Rough figures, taken from calculations and perturbed at random

crystal & symmetry & case & method & remark & result \\
\hline
bixbyite yttrium oxide & - & Ag_i diffusion, q=+1 & approximate HSE & - & migration barrier for 3D percolation 0.24 eV \\
monoclinic zirconia & P2_1/c & substitutional chlorine impurity at the oxygen site complexed with interstitial hydrogen (Cl_O–H_i) & approximate HSE & - & complex binding energy for neutral defects (positive if bound) 2.27 eV \\
4H-silicon carbide & - & substitutional arsenic impurity at the silicon site complexed with interstitial fluorine (As_Si–F_i) & approximate HSE & - & complex binding energy for As_Si[+1] + F_i[-1] -> (As_Si–F_i)[0] (positive if bound) 0.6 eV \\
alpha-alumina & - & substitutional zinc impurity at the aluminum site complexed with interstitial copper (Zn_Al–Cu_i) & approximate HSE & Zn_Al–Cu_i can rearrange into a lower defect & complex binding energy for neutral defects (positive if bound) 7 eV \\
monoclinic hafnium oxide & P2_1/c & substitutional sulfur impurity at the oxygen site complexed with a vacant oxygen site (SO–VO) & approximate HSE & S_O–v_O(+8) is lower with its parts further apart; S_O–v_O(+8) has rearranged away from the named sites; S_O–v_O(+8) may not be converged; the host may rearrange around S_O–v_O(+8); the host may rearrange around S_O(+6); S_O(+6) may not be converged; a level of S_O–v_O may be missing & complex binding energy for S_O[+6] + Vac_O[+2] -> (S_O–Vac_O)[+8] (positive if bound) -2.14 eV \\
diamond-cubic germanium & - & F_i diffusion, q=-1 & approximate r²SCAN & - & migration barrier for 3D percolation 0.82 eV \\
cubic gallium arsenide & - & substitutional oxygen impurity at the arsenic site complexed with a vacant gallium site (OAs–VGa) & approximate HSE & v_Ga can rearrange into a lower defect & complex binding energy for O_As[+1] + Vac_Ga[-2] -> (O_As–Vac_Ga)[-1] (positive if bound) 1.4 eV \\
β-gallium oxide & C2/m & substitutional calcium impurity at the gallium site complexed with a vacant oxygen site (CaGa–VO) & approximate HSE & - & complex binding energy for Ca_Ga[-1] + Vac_O[0] -> (Ca_Ga–Vac_O)[-1] (positive if bound) 0.63 eV \\
wurtzite GaN & P63mc & Li on Ga's site next to interstitial F & approximate HSE & Li_Ga–F_i(0) can rearrange into a lower defect; Li_Ga–F_i can rearrange into a lower defect; F_i can rearrange into a lower defect & complex binding energy for Li_Ga[-1] + F_i[+1] -> (Li_Ga–F_i)[0] (positive if bound) 2.63 eV \\
alpha-quartz SiO2 & P3221 & As on Si's site next to interstitial H & approximate HSE & As_Si–H_i(+2) is lower with its parts further apart & E(+2/0) - E_VBM 2.24 eV \\
hafnon (hafnium silicate) & - & substitutional aluminum impurity at the silicon site complexed with a substitutional boron impurity at the silicon site (AlSi–BSi) & approximate HSE & Al_Si–B_Si can rearrange into a lower defect & complex binding energy for Al_Si[-1] + B_Si[-1] -> (Al_Si–B_Si)[-2] (positive if bound) -0.59 eV \\
bixbyite scandium oxide & - & Ga_i diffusion, q=+1 & approximate HSE & - & migration barrier for 3D percolation 0.67 eV \\